## monoclinic Au1 O6 Sb1 Zn2(10-1) surface (space group C2/m, no. 12)
ML-r2SCAN results
IP: 6.90 eV

## amorphous W84N9Y7 oxynitride with 30% N
ML-r2SCAN results
remark: a learned potential made the glass
static dielectric constant ε_0: 14.4

## monoclinic Mo1 Nb1 O7 Sc1(001) surface (space group Cm, no. 8), from the bulk band edges
ML-r2SCAN+U results
IP: 8.53 eV

## hexagonal Ba3 N4 O17 Si2 Zr8 (space group P-62m, no. 189)
ML-r2SCAN results
estimated energy band gap: 2.80 eV

## monoclinic Au1 Na1 Pb1 S2 (space group P2/c, no. 13)
ML-r2SCAN+rVV10 results
electron band mass: 0.35 mₑ

## B3 BeTe(110) surface
ML-r2SCAN results
IP: 5.54 eV

## ZrZn5 (space group Cmmm), Zn and Zr on each other's sites, charge: 0
ML-r2SCAN results
energy cost of swapping two nearby atoms: 1.54 eV

## monoclinic Ba2 O8 Si3 (space group P21/c, no. 14)
ML-HSE06 results
ε_s: 8.7

## Al0.5Ga0.5As0.625Sb0.375/In0.75Al0.125Ga0.125As0.0625P0.9375 on GaAs(001)
ML-HSE06 with spin–orbit coupling results
remark: this method failed a lab check
barrier height for holes going from Al0.5Ga0.5As0.625Sb0.375 to In0.75Al0.125Ga0.125As0.0625P0.9375: 0.73 eV

## Cr(110) on top of Nb-terminated aluminium diboride-structured NbB2(0001)
ML-r2SCAN+rVV10 results
remark: this method failed a lab check
work of separation: 4.88 J m-2

## bilayer of PtC4N2H8O4
ML-r2SCAN+rVV10 results
remark: this method failed a lab check
work of separation: 0.399 J m-2

## a-SiO2/(Li,Te)O_x/a-HfO2 (Li:Te = 75:25 in the interlayer)
ML-r2SCAN results
remark: a learned potential made the glass; this method failed a lab check; the HfO2 is largely crystalline
threshold voltage shift: -0.940 V

## monoclinic In1 Ni1 Se3 Ta1(11-1) surface (space group P21/m, no. 11)
ML-r2SCAN results
surface energy per unit area: 0.14 J m-2

## interface of β-(Al0.75Ga0.25)2O3 with β-AlIn0.5Ga0.5O3 on β-Al1.5In0.25Ga0.25O3(001)
an ML model of a dielectric-dependent hybrid with spin–orbit coupling results
remark: this method failed a lab check
barrier height for electrons going from β-Al1.5Ga0.5O3 to β-AlIn0.5Ga0.5O3: -1.26 eV

## monoclinic Ag5 Ca5 In2 Si4 (space group C2/m, no. 12)
ML-r2SCAN results
modulus of elasticity in shear: 35.1 GPa

## interface of PbZrO3 with Ba0.5Sr0.5Zr0.25Sn0.75O3 on PbZr0.5Ti0.5O3(001)
an ML model of a dielectric-dependent hybrid with spin–orbit coupling results
remark: this method failed a lab check
barrier height for holes going from PbZrO3 to Ba0.5Sr0.5Zr0.25Sn0.75O3: 1.45 eV

## interface of K0.5Ag0.5NbO3 with CaHfO3 on NaSbO3(001)
an ML model of a dielectric-dependent hybrid with spin–orbit coupling results
remark: this method failed a lab check
barrier height for electrons going from K0.5Ag0.5NbO3 to CaHfO3: 3.31 eV

## HfSnMo2O7 (space group C2), Mo on Hf's site, in the growth that favours it most
ML-r2SCAN with HSE06 band edges results
remark: further charges may be stable
midgap formation energy: 0.38 eV

## cubic perovskite RbMnCl3
ML-r2SCAN+U+rVV10 results
electron band mass: 0.95 mₑ

## amorphous Ge11Si12Sn77
ML-r2SCAN with HSE06's shift results
remark: a learned potential made the glass; this method failed a lab check
estimated Tauc gap: 0.40 eV

## interface of InP with In0.5Al0.375Ga0.125As0.75Sb0.25 on AlAs0.1875Sb0.8125(001)
ML-HSE06 with spin–orbit coupling results
remark: this method failed a lab check
barrier height for electrons going from InP to In0.5Al0.375Ga0.125As0.75Sb0.25: 0.11 eV

## Ho2O2(CN2) (space group P-3m1)
ML-r2SCAN results
electron band mass: 0.75 mₑ

## orthorhombic Cu2SnTe3(010) grown on hexagonal SrIn2P2(10-10)
ML-r2SCAN+rVV10 results
remark: this method failed a lab check
work of separation: 0.57 J m-2

## monoclinic Ag1 La1 Sn1 Te3 (space group P21/m, no. 11), La-on-Sn antisite defect
ML-HSE06 results
remark: further charges may be stable
E(0/+1) - E_VBM: 1.25 eV